Machine-learning estimates, not calculations

bulk 2H-MoS2, complex of one Na atom in place of a host Mo atom and Na on the Mo sublattice at nearest-neighbour separation by ML-predicted HSE06 => E_B (neutral) 1.87 eV